Machine-learning estimates for known or invented materials

With ML-r²SCAN+rVV10, we obtain for Zn4Co6Sn3Hg2Se18 [I-4] (at 300 K) a median mean free path of heat-carrying phonons of 54 nm.
With ML-r2SCAN, we obtain for Sb3TePdAu [Fmmm, No. 69] an ε″ (interband, 3 eV) of 12.4.
Calculations on CaY3Ti4O12 [P1, No. 1] with ML-r²SCAN+U and HSE06 yield an ionic permittivity of 19.1.
Calculations on CrMnNi2 [F-43m] with ML-r2SCAN yield an ε″ (interband, 0.5 eV) of 39.5.
With ML-r2SCAN, we obtain for BaAuInAl2 [I4mm, No. 107] an elastic constant C13 of 47 GPa.
Calculations on Nb3SCl7 [P3m1] with ML-r²SCAN+rVV10 yield a vibrational free energy at 1000 K of -327 meV per atom.
With ML-r2SCAN, we obtain for Nd3AsO7 [Pnma, No. 62] a c-axis hole effective mass of 5.4 m0.
Calculations on Cs2PtSb [Cmcm] with ML-r²SCAN+rVV10 and r²SCAN yield a Fröhlich α (holes) of 2.85.